ZrSrO3(10-17) slab [R-3, No. 148]; ML-r²SCAN+rVV10; surface energy per unit area 1.10 J/m2
hexagonal molybdenum diselenide (0001) with a trigonal platinum diselenide (0001) overlayer; ML-r²SCAN+rVV10 (remark: this method failed a lab check); work of separation 0.34 J/m2